Estimates, from a fitted model

Each compound, then its ML-estimated C44 [GPa]
SrIBr is 10.7
Hg<sub>0.9</sub>Cd<sub>0.1</sub>Te is 16.2
CaClO<sub>15</sub>Tl<sub>4</sub>V<sub>5</sub> is 18.0
W<sub>3</sub>Ge<sub>7</sub> is 145
HfV<sub>2</sub>Sn<sub>4</sub> is 58
Nb0.91Ba0.09 is 24.6
Ni<sub>0.3</sub>Pt<sub>0.7</sub> is 107
GaXe3 is 4.49